Estimated by a model fitted to DFT

* 4H-SiC, Lu_C + V_C complex with charge +1: estimated HSE06 energy barrier for diffusion (excluding formation) 5.39 eV
* zinc-blende CdTe, Se interstitial carrying total charge +2: estimated r2SCAN migration barrier 0.7 eV
* GaP in F-43m, Nb migration by the interstitial mechanism, zinc-blende, charge +5: estimated r2SCAN energy barrier for diffusion (excluding formation) 2.48 eV
* ZrO2 in P42/nmc, vacancy-assisted Si on Zr sites (with V_Zr) [-4], tetragonal: surrogate r2SCAN long-range migration barrier 3.38 eV
* AlAs in F-43m, Zr_Al with a neighbouring V_Al with charge -2, zinc-blende: ML-r2SCAN rate-limiting migration barrier 1.98 eV
* CaF2 in Fm-3m, Ge migration by the interstitial mechanism, fluorite-type, charge 0: surrogate r2SCAN long-range migration barrier 0.85 eV